Crystal; Space group; Case; Functional; Remark; Result
CdCu2SiTe3Mo3S13; P1; -; ML-DFT-r2SCAN; -; highest polar longitudinal frequency 512 cm-1
MgHg2Se3; Imm2; Li on Mg's site, in the growth that favours it most; ML-r2SCAN+rVV10 with HSE06 band edges; further charges may be stable; formation energy with Fermi level at valence band top (charge 0) 0.80 eV
cubic ZnSe (110)/orthorhombic Pb2OClF (010) stack, lattice match 2; -; -; ML-r2SCAN+rVV10 with HSE06 band edges; -; conduction offset (film less substrate) 0.38 eV
rhombohedral RbSmO2 (0001)/β-SiB3 (010) stack; -; -; ML-r2SCAN+rVV10 with HSE06 band edges; 4f levels left out; conduction offset (film less substrate) 3.54 eV
Na2Lu2MgCdMo2O12; P2_1; -; ML-DFT-r2SCAN; -; Debye temperature 440 K
RbCsGa2I8; R-3; -; ML-r2SCAN + spin-orbit coupling; -; r2SCAN gap with the coupling 2.96 eV
junction between Al0.5Ga0.5As0.9375P0.0625 and In0.25Al0.75As0.3125P0.6875, pseudomorphic on GaAs(001); -; -; ML-HSE06 + spin-orbit coupling; -; predicted first layer's gap 1.96 eV
AgFeRh4Se8; R3m; -; ML-DFT-HSE06; -; reflectance below the gap 0.346
Ti2IrPd2PtB2; P-4m2; -; ML-DFT-r2SCAN; -; elastic constant (C33) 293 GPa
AlF3; P41212; -; ML-DFT-r2SCAN; -; widest phonon gap 19 cm-1
Mg4HgS5; R3m; -; ML-DFT-r2SCAN; -; largest shear d 13.6 pC/N
TlBa4Bi3O12; C2/m; -; ML-DFT-r2SCAN; -; reflectance (550 nm) 14.1 %